Surrogate-model predictions

monoclinic BiO2 (100)/orthorhombic GdGaO3 (001); ML-predicted r2SCAN+rVV10; work of separation (WoS): 1.2 J m⁻²
cubic TiN (100)/hexagonal MnTe (0001); ML-predicted r2SCAN+rVV10 (remark: this method failed a lab check: work of separation); work of separation (WoS): 0.7 J m⁻²
tetragonal YB4 (001)/cubic Bi2Ru2O7 (100); ML-predicted r2SCAN+rVV10; work of separation (WoS): 4.3 J m⁻²
trigonal ZrTe2 (0001)/cubic ZrIr3 (100); ML-predicted r2SCAN+rVV10; work of separation (WoS): 1.9 J m⁻²
SiO2 (100) (P41212)/cubic BaTe (100); ML-predicted r2SCAN+rVV10; work of separation (WoS): 1.7 J m⁻²
cubic YP (100)/cubic FeCo (110); ML-predicted r2SCAN+rVV10; work of separation (WoS): 2.4 J m⁻²
hexagonal WN (10-10)/cubic Ca (100); ML-predicted r2SCAN+rVV10; work of separation (WoS): 2.2 J m⁻²
Pnma BaCO3(100) on Fm-3m Be2C(111); ML-predicted r2SCAN+rVV10; work of separation (WoS): 0.8 J m⁻²
cubic Nb3Ge (111)/tetragonal Sr3SiO5 (101); ML-predicted r2SCAN+rVV10 (remark: this method failed a lab check: work of separation); work of separation (WoS): 2 J m⁻²
P6222 NbGe2(10-10) on C2/m Ni3Sn4(20-1); ML-predicted r2SCAN+rVV10; work of separation (WoS): 2.4 J m⁻²
cubic CsF (100)/orthorhombic Sr2Ta2O7 (010); ML-predicted r2SCAN+rVV10; work of separation (WoS): 0.5 J m⁻²
cubic Li (110)/rhombohedral SrCN2 (01-12); ML-predicted r2SCAN+rVV10 (remark: this method failed a lab check: work of separation); work of separation (WoS): 0.7 J m⁻²
cubic Ta (110)/orthorhombic YGe (111); ML-predicted r2SCAN+rVV10; work of separation (WoS): 3.3 J m⁻²
P6/mmm ThNi2(10-11) on Fm-3m LaN(100); ML-predicted r2SCAN+rVV10 (remark: this method failed a lab check: work of separation); work of separation (WoS): 1.8 J m⁻²
tetragonal Cr5B3 (001)/orthorhombic CoAsS (100); ML-predicted r2SCAN+rVV10 (remark: this method failed a lab check: work of separation); work of separation (WoS): 4 J m⁻²
cubic KH (110)/trigonal Si3N4 (10-10); ML-predicted r2SCAN+rVV10; work of separation (WoS): 2 J m⁻²
cubic V3Sn (100)/cubic Ta (100); ML-predicted r2SCAN+rVV10; work of separation (WoS): 4.3 J m⁻²
Fm-3m PtSn2(110) on Pm-3n V3Si(110); ML-predicted r2SCAN+rVV10; work of separation (WoS): 3.5 J m⁻²
cubic HfIr3 (100)/tetragonal MgAs4 (101); ML-predicted r2SCAN+rVV10 (remark: this method failed a lab check: work of separation); work of separation (WoS): 3.2 J m⁻²
cubic VIr3 (110)/orthorhombic YAlO3 (100); ML-predicted r2SCAN+rVV10 (remark: this method failed a lab check: work of separation); work of separation (WoS): 2.7 J m⁻²
I-43d Cu15Si4(110) on Pm-3m MgAg(110); ML-predicted r2SCAN+rVV10; work of separation (WoS): 2.6 J m⁻²
cubic CaSe (100)/trigonal MgAl2C2 (0001); ML-predicted r2SCAN+rVV10; work of separation (WoS): 0.6 J m⁻²
cubic ZrC (100)/cubic Na2O (111); ML-predicted r2SCAN+rVV10 (remark: this method failed a lab check: work of separation); work of separation (WoS): 0.6 J m⁻²
tetragonal Ta2Se (001)/cubic Rb2TeCl6 (100); ML-predicted r2SCAN+rVV10 (remark: this method failed a lab check: work of separation); work of separation (WoS): 0.2 J m⁻²